Approximate values: calculated results with some random noise added.

The conduction offset (film less substrate) for BaZnOS(011) on a rhombohedral InSe(0001) substrate, according to approximate r2SCAN+rVV10 with HSE06 band edges, is about 2.93 eV.
Turning to ZnGa2O4(100) on a hexagonal CuAlO2(10-10) substrate, the approximate r2SCAN+rVV10 with HSE06 band edges conduction offset (film less substrate) amounts to about -1.74 eV.
Property: conduction offset (film less substrate); system: ZnTe(110) on a ZnTiO3(10-14) substrate; approximate r2SCAN+rVV10 with HSE06 band edges value: about 0.03 eV.
What does approximate r2SCAN+rVV10 with HSE06 band edges give for the conduction offset (film less substrate) of In2O3(100) on a RbCaF3(100) substrate? -4.10 eV.
In the approximate r2SCAN+rVV10 with HSE06 band edges description of SnTe(111) on a GeSb2Te4(0001) substrate, the conduction offset (film less substrate) is 0.5 eV.
The short answer is that the approximate r2SCAN+rVV10 with HSE06 band edges conduction offset (film less substrate) for cubic CdSe(110) on a BeO(11-20) substrate is about -6.23 eV.
In the approximate r2SCAN+rVV10 with HSE06 band edges description of P213 RuSi(100) on P3121 GeO2(10-11), the conduction offset (film less substrate) is -0.60 eV.
System: LiF(100) on a rhombohedral InSe(0001) substrate; functional: approximate r2SCAN+rVV10 with HSE06 band edges; conduction offset (film less substrate): about 7.82 eV.
When Cu3TaTe4(110) on a ZnCr2O4(110) substrate is treated with approximate r2SCAN+rVV10 with HSE06 band edges, the conduction offset (film less substrate) is -1.1 eV.
For the conduction offset (film less substrate) of R3m InSe(0001) on Pm-3m CsAu(110), approximate r2SCAN+rVV10 with HSE06 band edges yields about -0.82 eV.
Based on approximate r2SCAN+rVV10 with HSE06 band edges, the conduction offset (film less substrate) for CuAlS2(110) on a PbS(110) substrate is estimated at about 2.58 eV.
The entry for P63/mmc BN(0001) on P4/nmm CaHI(001) records the approximate r2SCAN+rVV10 with HSE06 band edges conduction offset (film less substrate) as 1.9 eV.
Approximate r2SCAN+rVV10 with HSE06 band edges puts the conduction offset (film less substrate) for tetragonal PbTiO3(100) on a BaWO4(001) substrate at about -0.99 eV.
If you need the conduction offset (film less substrate) for ZrSe2(0001) on an Ag2SeO4(001) substrate, approximate r2SCAN+rVV10 with HSE06 band edges gives -0.8 eV.
For P63mc ZnO(11-20) on I41/a SrWO4(001), the conduction offset (film less substrate) expected from approximate r2SCAN+rVV10 with HSE06 band edges is about -2.33 eV.
For the conduction offset (film less substrate) of SrZnF4(112) on a Sr2NI(0001) substrate, approximate r2SCAN+rVV10 with HSE06 band edges yields 0.50 eV.
As for P21/c As2Se3(010) on F-43m SiC(110), the conduction offset (film less substrate) with approximate r2SCAN+rVV10 with HSE06 band edges comes out at about 0.48 eV.
